Estimates, from a fitted model

Properties of Ba2TmTaO6
ML-estimated band gap: 4.1 electron-volts

Properties of Ge0.59Sn0.41Sb2Te4
ML-estimated band gap: 0.45 electron-volts

Properties of Ho0.1Lu1.9NiMnO6
ML-estimated band gap: 1.8 electron-volts

Properties of YAgGeSe0.24S3.76
ML-estimated band gap: 2.7 electron-volts